# Values estimated by a neural network for materials that may not exist (not first-principles results)

ML-DFT (r2SCAN) run on Si22Ta5.7Y5.7O66.7 glass (remark: a learned potential made the glass) finished: estimated electronic band gap taking tail states into account = 4.1 eV
ML-r2SCAN+rVV10 run on CoAl(110) deposited on CuAl2-structured Ni2B(101) (remark: this method failed a lab check) finished: W_sep = 4.2 J m-2
ML-DFT (r2SCAN) run on ZrNi4Sn (F-43m) finished: shear modulus = 67 GPa
ML-DFT (r2SCAN) run on tetragonal WIr6Co2Al4 (P4/mmm) finished: K0 = 260 GPa
an ML model of a dielectric-dependent hybrid + SOC run on β-Ga2O3/β-Al1.25Ga0.75O3 heterostructure grown on β-Ga2O3(−201) (remark: this method failed a lab check) finished: electron barrier from β-Ga2O3 into β-Al1.25Ga0.75O3 = 1.0 eV
ML-r2SCAN+rVV10 run on stack of two Mg2Tl2S5 monolayers (remark: this method failed a lab check) finished: work of separation W_sep = 0.32 J m-2
ML-DFT (r2SCAN) run on cubic GaAgPdSc (F-43m) finished: K0 = 120 GPa
ML-r2SCAN+rVV10 with HSE06 band edges run on K(110) on NaTaO3(001) (orthorhombic perovskite structure) finished: barrier height ΦBn = -0.2 eV
ML-DFT (r2SCAN) run on monoclinic Al2RaSi2O8 (P21/c), (011) surface finished: ionization potential (IP) = 6.2 eV
ML-DFT (r2SCAN) run on tetragonal Mo2SrO6 (P4/m) finished: shear modulus = 80 GPa
an ML model of the study of adsorption in HSE06+D4 (starting from r2SCAN's structures) run on orthorhombic Tm3AsO7 (Cmcm), (101) surface finished: hydrogen adsorption energy E_ads at the HSE06-D4 level = -0.8 eV
ML-DFT (r2SCAN) run on HfO2 with a crystalline TiYC2 metal gate (remark: a learned potential made the glass; this method failed a lab check) finished: effective work function = 3.5 eV